Machine-learning estimates, not calculations

## hexagonal Ti (0001) on top of cubic Fe4N (111)
ML-r2SCAN+rVV10 results
work of separation: 5.19 J/m^2

## Fd-3m C(111) on P63/m LaBr3(10-10)
ML-r2SCAN+rVV10 results
work of separation: 0.4 J/m^2

## Pm-3m Ni3Si(100) on R-3c ZnCO3(10-14)
ML-r2SCAN+rVV10 results
remark: this method failed a lab check: work of separation
work of separation: 0.93 J/m^2

## P63/mmc Pr(0001) on P3121 GaPO4(0001)
ML-r2SCAN+rVV10 results
remark: this method failed a lab check: work of separation
work of separation: 2.93 J/m^2

## P4/mmm MnGa(001) on P213 PtAl(100)
ML-r2SCAN+rVV10 results
work of separation: 3.18 J/m^2

## body-centered cubic Li (110) on top of tetragonal MnIr (112)
ML-r2SCAN+rVV10 results
work of separation: 2.71 J/m^2

## β-Co (110) on top of tetragonal NbAs (103)
ML-r2SCAN+rVV10 results
work of separation: 3.1 J/m^2

## body-centered cubic Nb (100) on top of cubic LaRh2 (110)
ML-r2SCAN+rVV10 results
work of separation: 4.21 J/m^2

## R-3c Al2O3(0001) on Fm-3m Li2S(110)
ML-r2SCAN+rVV10 results
work of separation: 1.79 J/m^2

## hexagonal BaAg5 (0001) on top of monoclinic MoO2 (10-1)
ML-r2SCAN+rVV10 results
work of separation: 1.44 J/m^2

## cubic KCl (110) on top of orthorhombic AgCu2PS4 (010)
ML-r2SCAN+rVV10 results
work of separation: 0.31 J/m^2

## hexagonal Ru (0001) on top of tetragonal BiOCl (001)
ML-r2SCAN+rVV10 results
remark: this method failed a lab check: work of separation
work of separation: 0.6 J/m^2